The ML-estimated atomic volume of WC2S2F4 is generally given as 16.35 Å³.